# Neural-network predictions for known or invented materials

AlSi23 (Pm-3n) by ML-r2SCAN meta-GGA → vibrational free energy (1000 K) -241 meV/atom